# Estimates from a network trained on simulations for materials that may not exist (not simulated directly)

crystal  space group  theory  ΔE_f [eV atom⁻¹]
Ba2YSi12Rh18  Ima2, #46  ML-DFT-r2SCAN  -0.9
SrIr2BiSb  P4/mmm, #123  ML-DFT-r2SCAN  -0.3
BaMgNi  P4/nmm  ML-DFT-PBEsol  0.0
Ag3InGeO5  P2/c  ML-DFT-r2SCAN  -1.1